Formula; Space group; Functional; R(550 nm) [%]
Ca2Ra3As4; C2/m, #12; ML-r²SCAN+rVV10; 33.0
MgIrSn2; P21/m; ML-r²SCAN; 50.8